monoclinic lanthanum(III) tungstate (La2W3O12) (C2/c) by ML-DFT (r2SCAN) → low-frequency dielectric constant 11
non-crystalline 78SiO2-19.5Ta2O5-2.4La2O3 (mol%) by an ML model of a learned potential → mass density 3.9 g/cm³
monoclinic K2HfCr6P2S12 (C2/m), phosphorus vacancy defect (Vac_{P}) by ML-hybrid DFT (HSE06) (remark: further charges may be stable) → trap level E_t − E_v (-1/0) 1.0 eV
Cr2MoS6 (P42/mnm) by ML-DFT (r2SCAN) → bulk modulus B_0 72 GPa